At the ML-r2SCAN shifted to the HSE06 gap level, Ca2NI in R-3m shows an optical absorption edge at 10 μm⁻¹ (direct transitions only) of 3.73 eV.
According to ML-r2SCAN shifted to the HSE06 gap + SOC, Sr4PbCl10 in I4/m has an optical absorption edge at 10 μm⁻¹ (direct transitions only) of 5.08 eV.
At the ML-r2SCAN shifted to the HSE06 gap level, CaGaAsO in P63mc shows an optical absorption edge at 10 μm⁻¹ (direct transitions only) of 3.09 eV.
At the ML-r2SCAN shifted to the HSE06 gap + SOC level, Li5KI6 in C2/m shows an optical absorption edge at 10 μm⁻¹ (direct transitions only) of 5.61 eV.